Estimated by a model fitted to DFT

With surrogate HSE06, we obtain for a vacancy on the As sublattice immediately neighbouring one Ni atom in an interstitial position in zinc-blende GaAs a binding energy at E_F = the valence band's top of 0.54 eV.

Calculations on the 1NN complex of Mg at a site normally held by Al with Sc on the Al sublattice in rhombohedral LaAlO3 (R-3c) with ML-estimated HSE06 yield a pair binding energy at total charge -1 of 0.03 eV.

Calculations on the Mn_Al substitutional defect paired with As on the N sublattice at nearest-neighbour distance in wurtzite AlN with surrogate HSE06 yield a fixed-charge binding energy (q = +2) of 1.31 eV.

Calculations on the I_O-Sc_Hf pair in monoclinic HfO2 with ML-HSE06 yield a binding energy (positive if they attract) (I_O(+1) + Sc_Hf(-1) → I_O–Sc_Hf(0)) of 0.82 eV.

Calculations on Sr on the In site next to a H_i interstitial in bixbyite In2O3 with surrogate HSE06 yield a binding energy evaluated at the host's own trapped hole's level of 0.18 eV.

With ML-predicted HSE06, we obtain for Ta replacing an Al atom next to a H atom at an interstitial site in alpha-Al2O3 (R-3c) a binding energy for Ta_Al(-2) + H_i(-1) → Ta_Al–H_i(-3) of 0.53 eV.

With surrogate HSE06, we obtain for Na on Si's site next to interstitial Mn in SiGe, ordered as zinc blende (the real alloy is random) a reaction energy gain for Na_Si(-2) + Mn_i(+1) → Na_Si–Mn_i(-1) of 1.81 eV.

With ML-estimated HSE06, we obtain for N on Te's site next to Sb on Cd's site in zinc-blende CdTe a binding energy for N_Te(-1) + Sb_Cd(+1) → N_Te–Sb_Cd(0) of 0.61 eV.

Calculations on the N_P-Li_i complex in zinc-blende InP with ML-estimated HSE06 yield a binding energy at E_F = mid-gap of 0 eV.

With surrogate HSE06, we obtain for substitutional Se on the O site and Nb at a site normally held by Sn side by side in rutile SnO2 a binding energy (positive if they attract) (Nb_Sn(+1) + Se_O(+4) → Nb_Sn–Se_O(+5)) of -0.71 eV.

With surrogate HSE06, we obtain for the nearest-neighbour configuration of the Ti-on-Si substitution and the N-on-Si substitution in c-Si a binding energy (positive if they attract) (N_Si(-1) + Ti_Si(0) → N_Si–Ti_Si(-1)) of 1.17 eV.

With estimated HSE06, we obtain for a Se atom occupying a N site next to a Co atom at an interstitial site in hexagonal GaN a binding energy of the pair in charge state 0 of -0.47 eV.

With ML-predicted HSE06, we obtain for a complex of a single Cl atom replacing C and a single In atom replacing C at nearest-neighbour separation in 3C-SiC a binding energy (positive if they attract) (Cl_C(+3) + In_C(-1) → Cl_C–In_C(+2)) of 1.36 eV.

With ML-estimated HSE06, we obtain for substitutional S on the O site and N occupying one O site on neighbouring sites in monoclinic ZrO2 a binding energy (positive if they attract) (Fermi level at the host's own trapped hole's level) of -3.28 eV.

Calculations on F in place of one O atom paired with Na on the Ga site in InGaZnO4 (P2/m) (an ordered alloy) with ML-estimated HSE06 yield an energy gain upon F_O(+1) + Na_Ga(-2) → F_O–Na_Ga(-1) of 1.38 eV.

With ML-HSE06, we obtain for C in place of one Si atom next to Y substituting for Si in α-quartz SiO2 (P3221) a binding energy of the complex formed via C_Si(0) + Y_Si(-1) → C_Si–Y_Si(-1) of 1.08 eV.

With ML-estimated HSE06, we obtain for substitutional Ga on the W site in the first coordination shell of Sb on the W sublattice in bulk 2H-WS2 a binding energy (positive if they attract) (Fermi level at the conduction band's bottom) of -1.32 eV.

With surrogate HSE06, we obtain for Si on O's site next to interstitial Cr in rutile TiO2 (P42/mnm) an association energy for Si_O(-1) + Cr_i(+1) → Si_O–Cr_i(0) of 0.74 eV.

Calculations on the Ga_Zn substitutional defect in the first coordination shell of Be on the Zn sublattice in wurtzite ZnO with estimated HSE06 yield a binding energy (positive if they attract) (Be_Zn(0) + Ga_Zn(+1) → Be_Zn–Ga_Zn(+1)) of -0.01 eV.

With ML-HSE06, we obtain for a nearest-neighbor pair of a F interstitial and Ge in place of one Ca atom in fluorite CaF2 a binding energy, neutral complex from neutral partners of 3.41 eV.

Calculations on interstitial N in the first coordination shell of the Al_Zr substitutional defect in HfZrO4 (Pc) (an ordered alloy) with ML-estimated HSE06 yield a binding energy of the complex formed via Al_Zr(-1) + N_i(0) → Al_Zr–N_i(-1) of 0.55 eV.

With surrogate HSE06, we obtain for Cl on O's site next to K on Ga's site in β-Ga2O3 a binding energy of the complex formed via Cl_O(+1) + K_Ga(0) → Cl_O–K_Ga(+1) of 0.77 eV.

Calculations on one Se atom in place of a host O atom adjacent to Hf at a site normally held by La in hexagonal La2O3 with surrogate HSE06 yield a binding energy (positive if they attract) (Hf_La(+1) + Se_O(0) → Hf_La–Se_O(+1)) of 0.67 eV.

With surrogate HSE06, we obtain for the N_Ge-Te_Ge pair in germanium a stabilization energy of the pair in N_Ge(-1) + Te_Ge(+2) → N_Ge–Te_Ge(+1) of 1.77 eV.